Surrogate-model predictions

Formula & Method & Remark & Interfacial work of separation [J m-2] \\
\hline
AlB2-type ThNi2(10-11) with an α-Ti3SiC2(0001) overlayer & ML-estimated r²SCAN+rVV10 & - & 3.8 \\
I41/amd YVO4(110) on P42/mnm MgF2(100) & ML-estimated r²SCAN+rVV10 & - & 0.8 \\
tetragonal NiSi3P4(102) with an orthorhombic CaTi2O4(001) overlayer & ML-estimated r²SCAN+rVV10 & this method failed a lab check: work of separation & 1.6 \\
SiC(111)B [F-43m] with a tetragonal HgI2(001) overlayer & ML-estimated r²SCAN+rVV10 & - & 0.8 \\